Machine-learning estimates, not calculations

Compound & Space group & System & Functional & Remark & Result \\
\hline
SiO2 & - & 0 state of Fe_i, α-quartz & ML-predicted HSE06 & - & migration barrier 0.24 eV \\
4H-SiC & - & one Au atom in place of a host C atom adjacent to Al substituting for Si & ML-estimated HSE06 & shallow levels aren't counted & transition level above valence band (0/-1) 1.52 eV \\
HfO2 & Pca21 & W occupying one Hf site next to Mg substituting for Hf & estimated HSE06 & shallow levels aren't counted & transition level above valence band (+2/0) 0.91 eV \\
ZrO2 & P21/c & vacancy-assisted Ca on Zr sites (with V_Zr) in charge state -6, monoclinic & surrogate HSE06 & - & migration barrier 2.31 eV \\
zinc-blende ZnSe & - & Lu substituting for Zn paired with interstitial Be & ML-estimated HSE06 & - & complex binding energy for total charge +1 0.32 eV \\
wurtzite ZnO & - & As occupying one O site in the first coordination shell of a single Co interstitial & ML-HSE06 & - & binding energy (positive if they attract) (As_O(-1) + Co_i(+1) → As_O–Co_i(0)) 0.84 eV \\
wurtzite GaN & - & F substituting for N in the first coordination shell of the Br_N substitutional defect & ML-estimated HSE06 & - & binding energy (positive if they attract) (Br_N(0) + F_N(0) → Br_N–F_N(0)) 0.9 eV \\
hexagonal La2O3 & - & P_int in charge state +1 & surrogate r2SCAN & - & kinetic barrier to long-range diffusion 1.11 eV \\
cubic BN & - & nearest-neighbor pair of a H atom at an interstitial site and substitutional In on the B sublattice & ML-predicted HSE06 & - & binding energy for all-neutral constituents 0.26 eV \\
anatase TiO2 & I41/amd & In on Ti's site next to interstitial Li & ML-HSE06 & shallow levels aren't counted & ε(+1/0) above the valence band maximum 0.73 eV \\
HfZrO4 & Pc & Cr_int [+1], ordered ferroelectric & ML-HSE06 & - & long-range migration barrier 2.17 eV \\
diamond-cubic Ge & Fd-3m & Zr_Ge-V_Ge complex & surrogate HSE06 & shallow levels aren't counted & CBM-referenced depth of ε(0/-1) 0.67 eV \\